ML estimates for possibly hypothetical materials:

hexagonal Er₃NiAl₃Ge₂ in P6̄2m, No. 189 was studied in ML-DFT (r2SCAN), where its lattice vibrational free energy at 298 K equals -18 meV/atom.
monoclinic ZnAl₂TeS₆ in C2/c, No. 15 was studied in ML-DFT (r2SCAN), where its lattice vibrational free energy at 298 K equals -1 meV/atom.
Within ML-r2SCAN+U, monoclinic Co(SO₄)F in C2/c, No. 15 is found to have a lattice vibrational free energy at 298 K of 63 meV/atom.
triclinic Ga₇FeO₁₂ in P1̄, No. 2 was studied in ML-DFT (r2SCAN), where its lattice vibrational free energy at 298 K equals 49 meV/atom.
monoclinic SbAs₇S₆ in Pm, No. 6 was studied in ML-DFT (r2SCAN), where its lattice vibrational free energy at 298 K equals -26 meV/atom.
Within ML-r2SCAN+rVV10, CaPo in Pm is found to have a lattice vibrational free energy at 298 K of -62 meV/atom.
Within ML-DFT (r2SCAN), Ra3WN4 in Pbca is found to have a lattice vibrational free energy at 298 K of -9 meV/atom.
Within ML-DFT (r2SCAN), orthorhombic RbNaAl₂O(SbO₄)₂ in Pnma, No. 62 is found to have a lattice vibrational free energy at 298 K of 44 meV/atom.
Within ML-r2SCAN+rVV10, SnGeAs2 in C2/m is found to have a lattice vibrational free energy at 298 K of -34 meV/atom.
tetragonal NbRuO₄ in I4₁md, No. 109 was studied in ML-r2SCAN+U, where its lattice vibrational free energy at 298 K equals 48 meV/atom.
Mg2FeTaO6 in P21/c was studied in ML-r2SCAN+U, where its lattice vibrational free energy at 298 K equals 46 meV/atom.
RbMgF3 in Pm-3m was studied in ML-DFT (r2SCAN), where its lattice vibrational free energy at 298 K equals 11 meV/atom.
Within ML-DFT (r2SCAN), orthorhombic CaBeO₂ in Pnma, No. 62 is found to have a lattice vibrational free energy at 298 K of 65 meV/atom.
Within ML-r2SCAN+U, NpPa2CdGeO10 in P1 is found to have a lattice vibrational free energy at 298 K of 26 meV/atom.
rhombohedral ZnGeF₄ in R3̄m, No. 166 was studied in ML-DFT (r2SCAN), where its lattice vibrational free energy at 298 K equals -4 meV/atom.
Within ML-DFT (r2SCAN), orthorhombic CaMg₃O₄ in Pmmn, No. 59 is found to have a lattice vibrational free energy at 298 K of 47 meV/atom.
Within ML-r2SCAN+rVV10, Tm2Te2Se in Cc is found to have a lattice vibrational free energy at 298 K of -57 meV/atom.
tetragonal Sc₂IrO₆ in P4₂/mnm, No. 136 was studied in ML-DFT (r2SCAN), where its lattice vibrational free energy at 298 K equals 47 meV/atom.
Within ML-r2SCAN+U, triclinic NaGdTi₁₆Ge₁₄O₄₈ in P1, No. 1 is found to have a lattice vibrational free energy at 298 K of 38 meV/atom.
Within ML-DFT (r2SCAN), monoclinic La₂Ti₃O₉ in P2/m, No. 10 is found to have a lattice vibrational free energy at 298 K of 36 meV/atom.
orthorhombic vanadium monoboride (VB) in Cmcm, No. 63 was studied in ML-DFT (r2SCAN), where its lattice vibrational free energy at 298 K equals 75 meV/atom.
Within ML-DFT (r2SCAN), orthorhombic Cu₃AlB₄ in Pmmm, No. 47 is found to have a lattice vibrational free energy at 298 K of 50 meV/atom.
monoclinic Cd₃In₂(VO₄)₄ in P2₁/c, No. 14 was studied in ML-DFT (r2SCAN), where its lattice vibrational free energy at 298 K equals 37 meV/atom.
Within ML-r2SCAN+rVV10, tetragonal AgAlGeSe₄ in I4̄, No. 82 is found to have a lattice vibrational free energy at 298 K of -31 meV/atom.